Surrogate-model predictions

formula	method	remark	result
film of monoclinic yttrium disilicate (110) on cubic lead selenide (110)	estimated r2SCAN+rVV10	-	work per unit area to separate the interface into two free surfaces 0.5 J/m^2
Ca(001) on CaMoO4(112) (scheelite structure)	estimated r2SCAN+rVV10	this method failed a lab check: a work of adhesion's change between two substrates	reversible work per unit area to separate the interface into two free surfaces 1.59 J/m^2
film of fcc palladium(111) on cubic iron(110)	estimated r2SCAN+rVV10	-	work per unit area to separate the interface into two free surfaces 4.44 J/m^2
film of orthorhombic Ag₂BaSnSe₄(001) on tetragonal strontium tungstate (101)	estimated r2SCAN+rVV10	-	work per unit area to separate the interface into two free surfaces 0.37 J/m^2
film of rhombohedral Ti₈C₅(011̄2) on orthorhombic ruthenium diarsenide (101)	estimated r2SCAN+rVV10	this method failed a lab check: work of separation	work per unit area to separate the interface into two free surfaces 3.42 J/m^2
film of hcp osmium(0001) on fluorite calcium fluoride (111)	estimated r2SCAN+rVV10	this method failed a lab check: work of separation	work per unit area to separate the interface into two free surfaces 0.57 J/m^2
Pnma GdGaO3(100) on R-3c Ga2O3(01-12)	estimated r2SCAN+rVV10	-	work per unit area to separate the interface into two free surfaces 1.66 J/m^2
film of trigonal silicon ditelluride (0001) on tetragonal molybdenum dioxide (100)	estimated r2SCAN+rVV10	-	work per unit area to separate the interface into two free surfaces 0.45 J/m^2